Estimates for ideal, clean interfaces

tetragonal gold(I) bromide (001) with a hexagonal Ta2AlC(0001) overlayer
functional: ML-predicted r2SCAN+rVV10
remark: this method failed a lab check: work of separation
work of separation: 1.84 J/m²

tetragonal Cr5B3(101) with a monoclinic Nb2Se(100) overlayer
functional: ML-predicted r2SCAN+rVV10
work of separation: 3.48 J/m²

monoclinic SrBi2O4(100) with a rhombohedral calcium cyanamide (01-12) overlayer
functional: ML-predicted r2SCAN+rVV10
work of separation: 0.37 J/m²

cubic lithium(110) with a cubic lanthanum bismuthide (100) overlayer
functional: ML-predicted r2SCAN+rVV10
work of separation: 0.96 J/m²

I4122 CdAs2(110) on Cmc21 Si2N2O(100)
functional: ML-predicted r2SCAN+rVV10
work of separation: 1.6 J/m²

cubic niobium(110) with a cubic chromium(111) overlayer
functional: ML-predicted r2SCAN+rVV10
work of separation: 3.63 J/m²

tetragonal tin monoxide (001) with a cubic palladium(111) overlayer
functional: ML-predicted r2SCAN+rVV10
remark: this method failed a lab check: work of separation
work of separation: 2.3 J/m²

orthorhombic potassium peroxide (111) with an orthorhombic BiTi8O7(010) overlayer
functional: ML-predicted r2SCAN+rVV10
remark: this method failed a lab check: work of separation
work of separation: 0.5 J/m²

tetragonal thallium indium diselenide (100) with a tetragonal barium tungstate (101) overlayer
functional: ML-predicted r2SCAN+rVV10
work of separation: 0.23 J/m²

ruthenium aluminide (110) on top of TiAl-terminated antiperovskite-structured Ti3AlN(001)
functional: ML-predicted r2SCAN+rVV10
remark: this method has passed no lab check, and failed one on pairs that react
work of separation: 4.02 J/m²

tetragonal Pd4Se(001) with a cubic LaCd(100) overlayer
functional: ML-predicted r2SCAN+rVV10
work of separation: 4.22 J/m²

cubic cobalt monosilicide (110) with a cubic thorium mononitride (110) overlayer
functional: ML-predicted r2SCAN+rVV10
work of separation: 2.47 J/m²

Im-3m Ir3Ge7(110) on P3121 GeO2(10-11)
functional: ML-predicted r2SCAN+rVV10
remark: this method failed a lab check: work of separation
work of separation: 1.62 J/m²

cubic ScNi2(110) with an orthorhombic ruthenium diboride (001) overlayer
functional: ML-predicted r2SCAN+rVV10
work of separation: 4.74 J/m²

trigonal Mg3Nb6O11(0001) with a tetragonal hafnium oxide (101) overlayer
functional: ML-predicted r2SCAN+rVV10
work of separation: 1.52 J/m²

orthorhombic calcium orthostannate (010) with a hexagonal LaCu2(10-10) overlayer
functional: ML-predicted r2SCAN+rVV10
remark: this method failed a lab check: work of separation
work of separation: 3.01 J/m²